Surrogate-model predictions

Within ML-predicted r2SCAN+rVV10, P212121 BeO2H2(101) on Pa-3 RuTe2(111) is found to have a work per unit area to separate the interface into two free surfaces of 0.4 J/m2.

Within ML-predicted r2SCAN+rVV10, P63/mmc NiAs(10-10) on Pm-3m CoAl(110) is found to have a work per unit area to separate the interface into two free surfaces of 2.3 J/m2.

fcc Ag(110) deposited on CsCl-type YbPd(111) was studied in ML-predicted r2SCAN+rVV10, where its work per unit area to separate the interface into two free surfaces equals 2.4 J/m2.

hexagonal ScB2(0001) deposited on tetragonal NbPd3(112) was studied in ML-predicted r2SCAN+rVV10, where its work per unit area to separate the interface into two free surfaces equals 4.8 J/m2.

Within ML-predicted r2SCAN+rVV10, tetragonal TmOI(001) deposited on rhombohedral RbYS2(11-20) is found to have a work per unit area to separate the interface into two free surfaces of 0.3 J/m2.

Within ML-predicted r2SCAN+rVV10, hexagonal VB2(10-11) deposited on α-Pt2Si(100) is found to have a work per unit area to separate the interface into two free surfaces of 2.9 J/m2.

cubic SrTiO3(110) deposited on tetragonal BaTiO3(100) was studied in ML-predicted r2SCAN+rVV10, where its work per unit area to separate the interface into two free surfaces equals 1.5 J/m2.

Within ML-predicted r2SCAN+rVV10, the Zn(0001)/Mo2N(101) (anti-anatase type) interface (remark: this method has passed no lab check, and failed one on pairs that react) is found to have a reversible work per unit area to separate the interface into two free surfaces of 2.2 J/m2.

hexagonal NbN(10-12) deposited on 4H-CdBr2(0001) [4H polytype] was studied in ML-predicted r2SCAN+rVV10 (remark: this method failed a lab check: work of separation), where its work per unit area to separate the interface into two free surfaces equals 1 J/m2.

trigonal SnSe2(0001) deposited on hexagonal BaAgP(0001) was studied in ML-predicted r2SCAN+rVV10, where its work per unit area to separate the interface into two free surfaces equals 0.8 J/m2.

fcc Al(111) deposited on orthorhombic LaRh(111) was studied in ML-predicted r2SCAN+rVV10, where its work per unit area to separate the interface into two free surfaces equals 2.4 J/m2.

orthorhombic PdSi(011) deposited on η′-Cu6Sn5(001) was studied in ML-predicted r2SCAN+rVV10, where its work per unit area to separate the interface into two free surfaces equals 2.1 J/m2.

R-3m KDyS2(10-14) on Fd-3m ZnCr2O4(100) was studied in ML-predicted r2SCAN+rVV10, where its work per unit area to separate the interface into two free surfaces equals 1.4 J/m2.

Within ML-predicted r2SCAN+rVV10, P4/mmm BaNb7O9(001) on Im-3m W(100) is found to have a work per unit area to separate the interface into two free surfaces of 2.6 J/m2.

Within ML-predicted r2SCAN+rVV10, Fm-3m Ir(111) on Pmn21 Cu2ZnSiS4(010) (remark: this method failed a lab check: work of separation) is found to have a work per unit area to separate the interface into two free surfaces of 1.6 J/m2.

Cmcm NiB(111) on Fm-3m Pd(100) was studied in ML-predicted r2SCAN+rVV10, where its work per unit area to separate the interface into two free surfaces equals 4 J/m2.

Within ML-predicted r2SCAN+rVV10, hexagonal Tm(10-11) deposited on fcc Pt(100) is found to have a work per unit area to separate the interface into two free surfaces of 5.7 J/m2.

cubic Fe(111) deposited on orthorhombic IrGe(011) was studied in ML-predicted r2SCAN+rVV10, where its work per unit area to separate the interface into two free surfaces equals 3.4 J/m2.

Within ML-predicted r2SCAN+rVV10, Fm-3m YSe(100) on Fd-3m Si(100) (remark: this method failed a lab check: work of separation) is found to have a work per unit area to separate the interface into two free surfaces of 1.7 J/m2.

the Ce(001)/LaGaO3(100) (orthorhombic perovskite type) interface was studied in ML-predicted r2SCAN+rVV10 (remark: this method failed a lab check: a work of adhesion's change between two substrates), where its reversible work per unit area to separate the interface into two free surfaces equals 2.7 J/m2.

Within ML-predicted r2SCAN+rVV10, P63/mmc SrIn2P2(0001) on I4/mmm Ba2HfS4(001) is found to have a work per unit area to separate the interface into two free surfaces of 0.9 J/m2.

Within ML-predicted r2SCAN+rVV10, rhombohedral Ca2AsI(0001) deposited on cubic NaF(100) is found to have a work per unit area to separate the interface into two free surfaces of 0.1 J/m2.

Within ML-predicted r2SCAN+rVV10, tetragonal V5Si3(110) deposited on cubic ZrN(100) is found to have a work per unit area to separate the interface into two free surfaces of 3.6 J/m2.

Within ML-predicted r2SCAN+rVV10, the Pt(001)/TiB(210) (FeB type) interface (remark: this method has passed no lab check, and failed one on pairs that react) is found to have a reversible work per unit area to separate the interface into two free surfaces of 5.4 J/m2.

Fd-3m LaNi2(100) on R-3m MoB2(01-12) was studied in ML-predicted r2SCAN+rVV10, where its work per unit area to separate the interface into two free surfaces equals 3.6 J/m2.

Within ML-predicted r2SCAN+rVV10, Immm V3B4(001) on F-43m CdTe(100) (remark: this method failed a lab check: work of separation) is found to have a work per unit area to separate the interface into two free surfaces of 1.9 J/m2.

P63/mmc SrCuAs(0001) on P-62m CaAgP(10-10) was studied in ML-predicted r2SCAN+rVV10, where its work per unit area to separate the interface into two free surfaces equals 1.8 J/m2.

cubic RbCl(100) deposited on tetragonal AgLaOS(001) was studied in ML-predicted r2SCAN+rVV10, where its work per unit area to separate the interface into two free surfaces equals 0.6 J/m2.

the Ce(001)/LaInO3(001) (orthorhombic perovskite type) interface was studied in ML-predicted r2SCAN+rVV10 (remark: this method failed a lab check: a work of adhesion's change between two substrates), where its reversible work per unit area to separate the interface into two free surfaces equals 3 J/m2.

delafossite PtCoO2(01-12) deposited on hexagonal LaSeF(10-10) was studied in ML-predicted r2SCAN+rVV10 (remark: this method failed a lab check: work of separation), where its work per unit area to separate the interface into two free surfaces equals 0.6 J/m2.

cubic LaS(100) deposited on fcc Pt(100) was studied in ML-predicted r2SCAN+rVV10, where its work per unit area to separate the interface into two free surfaces equals 3.3 J/m2.

tetragonal HgCdTe2(001) [zincblende (100)] deposited on rhombohedral Y6WO12(01-12) was studied in ML-predicted r2SCAN+rVV10, where its work per unit area to separate the interface into two free surfaces equals 0.6 J/m2.